Values estimated by a neural network for known or invented materials (not calculations).

When the (113) surface of Zr2CoZn [P4/mmm] is calculated with ML-DFT-r2SCAN, the electron work function is 3.76 eV.